Predictions of a model fitted to DFT for materials that may not exist (not calculations).

When Zr4RuIr3 (I4/mmm) is calculated with ML-r2SCAN, the highest plasma frequency is 5.40 eV. When BaCa3Ir (Cmcm) is calculated with ML-r2SCAN+rVV10, the highest plasma frequency is 2.61 eV. When Mg3ScTi4Zn11Pt9 (P4/mmm) is calculated with ML-r2SCAN, the highest plasma frequency is 3.45 eV. When ZrPt9Li2 (P4/mmm) is calculated with ML-r2SCAN, the highest plasma frequency is 4.98 eV.